Compound & Space group & Case & Functional & Work function [eV] \\
\hline
trigonal Sc$_5$Si(11$\bar{2}$0) surface & P$\bar{3}$m1 & - & ML-r2SCAN & 3.48 \\
trigonal Ba$_{18}$Y$_6$CrCu$_3$Ag$_4$(11$\bar{2}$0) surface & P312 & - & ML-r2SCAN & 2.39 \\
trigonal SnGeSe$_3$(10$\bar{1}$2) surface & P$\bar{3}$1m & - & ML-r2SCAN+rVV10 & 5.08 \\
Zr3Se & Cmcm & (041) surface & ML-r2SCAN & 3.65 \\
trigonal Hf$_3$IrCu$_2$(10$\bar{1}$1) surface & P$\bar{3}$m1 & - & ML-r2SCAN & 3.58 \\
hexagonal Mn$_3$Co$_2$As$_5$(10$\bar{1}$0) surface & P6$_3$/mmc & - & ML-r2SCAN & 4.90 \\
Sc2WTe5 & P1 & (110) surface & ML-r2SCAN & 5.12 \\
tetragonal La$_3$Y$_9$Ni$_4$(100) surface & I4/mmm & - & ML-r2SCAN & 2.92 \\